These calculated values have been blurred a little, so none is exact

compound & system & method & remark & result \\
\hline
bixbyite In2O3 & F–vacancy pair moving on the O sublattice, q = +3 & approximate HSE06 & The guest and the vacancy have formal charges of one sign, so they may repel, and be kept together only by the definition & migration energy (E_m) for three-dimensional transport 0.91 eV \\
m-O2Zr & Al_Zr–V_O complex & approximate HSE06 & - & (+/0) donor level above the valence band 4.15 eV \\